Crystal, Symmetry, Method, Lowest bulk plasmon energy [eV]
SrPt2B, P6_222, ML-r²SCAN, 12.1
Ca3Pt2Mn, R-3c, ML-r²SCAN, 9.7
Sr2Ga3Pd4Pt3W, Pmmn, ML-r²SCAN, 12.3
Hf2Ti6VCuSb5, I4mm, ML-r²SCAN, 17.8
UCu4Mg8, I4/mmm, ML-r²SCAN, 11.8
Sc5Al, Cmmm, ML-r²SCAN, 13.2
Sr12RhAg6, Im-3, ML-r²SCAN, 6.6
TiAl2Zn2Co2Ge, P21/m, ML-r²SCAN, 17.1